ML-r²SCAN gives the (10-16) face of Ta<sub>6</sub>Ni<sub>5</sub> (#194) a surface energy per unit area of 2.82 J m⁻².
ML-r²SCAN gives a-Co–Fe–Ga–B (78 at.% Co, 5 at.% Fe, 5 at.% Ga and 12 at.% B) (remark: a learned potential made the glass; the modulus is about 15% above a fully relaxed glass's) an elastic modulus of 158 GPa.
ML-r²SCAN gives NiCuGe2 (Pmma) an incompressibility of 126 GPa.
ML-r²SCAN predicts that a neutral V<sub>C</sub> center in HfZr<sub>2</sub>C (#36) (under carbon-rich conditions) has an E<sub>form</sub> of 2.89 eV.
ML-r²SCAN+rVV10 gives the (01-12) face of ordered InSb<sub>0.5</sub>As<sub>0.5</sub> (#156) a surface energy per unit area of 0.52 J m⁻².
ML-r²SCAN+rVV10 gives YB<sub>4</sub>(001) covered by K<sub>2</sub>S<sub>3</sub>(010) (remark: this method failed a lab check) a work of separation W<sub>sep</sub> of 2.38 J m⁻².
ML-r²SCAN predicts that C6H13NO3 (P-1) has an electronic dielectric permittivity ε<sub>el</sub> (r2SCAN meta-GGA) of 2.37.
ML-HSE06 predicts that Ca<sub>6</sub>Zr<sub>7</sub>Sn(BO<sub>3</sub>)<sub>14</sub> (#1) has an estimated band gap of 4.43 eV.